These calculated values have been blurred a little, so none is exact

Compound; Space group; Case; Theory; Remark; Result
4H-SiC; -; vanadium replacing Si complexed with B replacing Si; approximate HSE06 hybrid DFT; -; Eb (B(Si)′ + vanadium(Si)^• → (B(Si)–vanadium(Si))^×, isolated defects minus complex) 0.55 eV
β-Si3N4; -; O on N's site next to O on N's site; approximate HSE06; the host may rearrange around O_N(0); binding energy with pair and constituents neutral 1.51 eV
monoclinic ZrO2; -; F_O-Si_Zr pair; approximate HSE06; -; binding energy for all-neutral constituents 0.78 eV
β-Ga2O3; C2/m; substitutional Al on the Ga site with a vacant O site as its nearest neighbour; approximate HSE06; Al_Ga–v_O(+2) has rearranged away from the named sites; binding energy (positive if they attract) (Al_Ga(0) + v_O(+2) → Al_Ga–v_O(+2)) 0.01 eV
germanium; -; S_Ge-Si_Ge pair; approximate HSE06; -; binding energy (positive if they attract) (Fermi level at mid-gap) -0.43 eV
BN; F-43m; H_i interstitial beside a Si_B substitution; approximate HSE06; -; binding energy at E_F = mid-gap -0.24 eV
quartz-type GeO2; -; substitutional Si on the Ge site adjacent to the Ge vacancy; approximate HSE06; "Si_Ge–v_Ge(0) has rearranged away from the named sites; the host may rearrange around Si_Ge–v_Ge(0); Si_Ge–v_Ge can rearrange into a lower defect; v_Ge can rearrange into a lower defect"; binding energy (positive if they attract) (Si_Ge(0) + v_Ge(0) → Si_Ge–v_Ge(0)) 0.63 eV
wurtzite GaN; P63mc; B occupying one Ga site in the first coordination shell of Li occupying one Ga site; approximate HSE06; -; binding energy of the -1 complex 0.69 eV
α-quartz SiO2; P3221; Zr on Si's site next to a vacancy of O; approximate HSE06; Zr_Si–v_O(+2) may not be converged; equilibrium binding energy at the valence band's top 1.51 eV
zinc-blende GaP; -; nearest-neighbor pair of substitutional tellurium on the phosphorus sublattice and silicon substituting for gallium; approximate HSE06; -; binding energy for E_F pinned at mid-gap -0.12 eV
baddeleyite-type HfO2; -; substitutional La on the Hf sublattice next to La replacing a Hf atom; approximate HSE06; the host may rearrange around La_Hf–La_Hf(0); reaction energy gain for La_Hf(0) + La_Hf(0) → La_Hf–La_Hf(0) 1.1 eV
diamond cubic Si; -; Ga on Si's site next to Sn on Si's site; approximate HSE06; -; binding energy of the -1 complex -0.48 eV
α-Al2O3; -; Hf on the Al sublattice with C occupying one Al site as its nearest neighbour; approximate HSE06; C_Al–Hf_Al(0) has rearranged away from the named sites; binding energy (positive if they attract) (C_Al(-1) + Hf_Al(+1) → C_Al–Hf_Al(0)) 2.23 eV
rhombohedral LaAlO3; R-3c; extra H atom between lattice sites and Mg substituting for Al side by side; approximate HSE06; -; binding energy (positive if they attract) (Mg_Al(0) + H_i(+1) → Mg_Al–H_i(+1)) -0.07 eV
hexagonal La2O3; -; 1NN complex of Zr substituting for La with the Si-on-La substitution; approximate HSE06; -; association energy for Si_La(+1) + Zr_La(+1) → Si_La–Zr_La(+2) 0.01 eV
bixbyite In2O3; Ia-3; Sn_In substitutional defect next to the Mo_In substitutional defect; approximate HSE06; -; binding energy (positive if they attract) (Mo_In(+1) + Sn_In(+1) → Mo_In–Sn_In(+2)) -0.49 eV